Properties predicted by machine learning for possibly hypothetical materials:

the scandium aluminum phosphide ScAlP (space group P4/nmm, tetragonal) was studied in ML-PBEsol + SOC, where its resistivity at 300 K equals 21 μΩ cm.
Within ML-DFT (PBEsol), Co5Ni4 (space group I4/mmm) is found to have a resistivity at 300 K of 2.1 μΩ cm.
Within ML-r2SCAN meta-GGA, the nickel manganese selenide Ni$_2$MnSe (space group P6$_3$/mmc, hexagonal) is found to have a resistivity at 300 K of 46 μΩ cm.
the ruthenium beryllium silicide RuBe$_2$Si (space group P4/mmm, tetragonal) was studied in ML-r2SCAN meta-GGA, where its resistivity at 300 K equals 12 μΩ cm.
Ti2ZnReSiIr6 (space group Cmmm) was studied in ML-r2SCAN meta-GGA, where its resistivity at 300 K equals 26 μΩ cm.
Within ML-r2SCAN meta-GGA, Al$_{13}$Fe$_{10}$Co$_9$ intermetallic (space group P$\bar{3}$1m, trigonal) is found to have a resistivity at 300 K of 16 μΩ cm.
Within ML-r2SCAN meta-GGA, LiAcCu$_4$Ir$_6$ intermetallic (space group R$\bar{3}$m, rhombohedral) is found to have a resistivity at 300 K of 47 μΩ cm.
Zr$_8$Co$_3$Pd intermetallic (space group C222, orthorhombic) was studied in ML-r2SCAN meta-GGA, where its resistivity at 300 K equals 141 μΩ cm.
Within ML-r2SCAN meta-GGA, Er$_8$InGa$_7$Co$_8$ intermetallic (space group Pnma, orthorhombic) is found to have a resistivity at 300 K of 130 μΩ cm.
Within ML-DFT (PBEsol), YTl (space group P4/mmm) is found to have a resistivity at 300 K of 27 μΩ cm.
Hf$_2$Zr$_2$TiRh$_5$ intermetallic (space group P4/mmm, tetragonal) was studied in ML-r2SCAN meta-GGA, where its resistivity at 300 K equals 37 μΩ cm.
Nb3WOs (space group R-3m) was studied in ML-r2SCAN meta-GGA, where its resistivity at 300 K equals 8 μΩ cm.
Within ML-r2SCAN meta-GGA, Mg6GaSn5 (space group P2/m) is found to have a resistivity at 300 K of 12 μΩ cm.
Within ML-DFT (PBEsol), Hf$_{10}$Mn$_3$Fe$_5$ intermetallic (space group P4, tetragonal) is found to have a resistivity at 300 K of 69 μΩ cm.
Within ML-r2SCAN meta-GGA, BaSrLa2Au8 (space group P63/m) is found to have a resistivity at 300 K of 39 μΩ cm.
ZrSiTePd$_7$Pt (space group P6/mmm, hexagonal) was studied in ML-r2SCAN meta-GGA, where its resistivity at 300 K equals 31 μΩ cm.
Within ML-r2SCAN meta-GGA, the zirconium aluminum gallium carbide Zr$_{14}$Al$_3$Ga$_2$C$_9$ (space group R$\bar{3}$m, rhombohedral) is found to have a resistivity at 300 K of 38 μΩ cm.
Within ML-DFT (PBEsol), SrCa$_5$ intermetallic (space group P6/mmm, hexagonal) is found to have a resistivity at 300 K of 19 μΩ cm.
Within ML-r2SCAN meta-GGA, the molybdenum aluminum carbide MoAlC (space group Cmcm, orthorhombic) is found to have a resistivity at 300 K of 28 μΩ cm.
the strontium nickel antimonide Sr$_2$NiSb$_2$ (space group C2/m, monoclinic) was studied in ML-r2SCAN meta-GGA, where its resistivity at 300 K equals 70 μΩ cm.
SrRhCd (space group Pnma) was studied in ML-r2SCAN meta-GGA, where its resistivity at 300 K equals 24 μΩ cm.
Mn$_6$Ga intermetallic (space group Cmcm, orthorhombic) was studied in ML-DFT (PBEsol), where its resistivity at 300 K equals 100 μΩ cm.
Ti$_3$Ir$_2$Zn intermetallic (space group P4/m, tetragonal) was studied in ML-r2SCAN meta-GGA, where its resistivity at 300 K equals 51 μΩ cm.
Cu6Pd5Pt5Au2 (space group P4/mbm) was studied in ML-r2SCAN meta-GGA, where its resistivity at 300 K equals 9 μΩ cm.
the sodium platinum silicide NaPt$_4$Si$_3$ (space group P4/mmm, tetragonal) was studied in ML-r2SCAN meta-GGA, where its resistivity at 300 K equals 26 μΩ cm.
Within ML-r2SCAN meta-GGA, Ho3ReC2S2 (space group Pmma) is found to have a resistivity at 300 K of 70 μΩ cm.
IrCuSn$_2$ intermetallic (space group P$\bar{3}$m1, trigonal) was studied in ML-DFT (PBEsol), where its resistivity at 300 K equals 10 μΩ cm.
Ba$_6$H$_8$S (space group R$\bar{3}$, rhombohedral) was studied in ML-r2SCAN meta-GGA, where its resistivity at 300 K equals 72 μΩ cm.
Y$_5$C$_6$S$_4$ (space group I4/mmm, tetragonal) was studied in ML-r2SCAN meta-GGA, where its resistivity at 300 K equals 44 μΩ cm.
Within ML-r2SCAN meta-GGA, SrMgTi$_2$VPt$_{16}$ (space group C2, monoclinic) is found to have a resistivity at 300 K of 39 μΩ cm.
the ruthenium gallium carbide Ru$_2$GaC (space group P6$_3$/mmc, hexagonal) was studied in ML-r2SCAN meta-GGA, where its resistivity at 300 K equals 31 μΩ cm.
Within ML-DFT (PBEsol), the bismuth palladium sulfide BiPdS (space group P2$_1$3, cubic) is found to have a resistivity at 300 K of 57 μΩ cm.